Values estimated by a neural network.

According to ML-r2SCAN+rVV10 with HSE06 band edges, monolayer PtS2 on Al(100) (remark: this method failed a lab check) has an electron Schottky barrier of 1.09 eV.